Crystal & Space group & System & Theory & Result \\
\hline
CrOBr & Pmmn & - & ML-r2SCAN+U and HSE06 & static k value 7 \\
Rh & Pm$\bar{3}$n, No. 223 & single copper impurity atom & ML-DFT-r2SCAN & enthalpy of solution from the pure element 0.3 eV \\
Cs$_{2}$CuRhTe$_{2}$S$_{2}$ & Cmm2, No. 35 & - & ML-DFT-HSE06 & static k value 11 \\
Ba$_{6}$Ca$_{4}$Hg$_{5}$Ge$_{5}$ & Fm$\bar{3}$m, No. 225 & - & ML-DFT-r2SCAN & modulus of rigidity (G) 21 GPa \\